Learned estimates of DFT results for possibly hypothetical materials (not simulated directly):

We ran ML-r2SCAN and r2SCAN+rVV10 on BaCa₂Se₄Sr (space group P2/m, No. 10) and found that its ε_∞ is 4.9.

When PSSe₃Y (space group P1̄, No. 2) is calculated with ML-hybrid DFT (HSE06), the ε_∞ is 5.6.